Properties predicted by machine learning for materials that may not exist:

a-HfSiO4 with an Au3Hf metal gate, with 7 interfacial O atoms per nm²; ML-r²SCAN (remark: a learned potential made the glass; this method failed a lab check); effective work function 5.20 eV
hexagonal CPtZr2(10-12) surface [P63/mmc]; an ML model of the study of adsorption in HSE06+D4 (starting from r2SCAN's structures); N adsorption energy (HSE06+D4) -2.16 eV
monoclinic tellurium [C2/m], dilute limit of La doping; ML-r2SCAN+rVV10; solution energy relative to the elemental solute -3.36 eV
ScB12 on AlAs(001); ML-r2SCAN with HSE06 band edges (remark: this method failed a lab check); electron barrier height 0.63 eV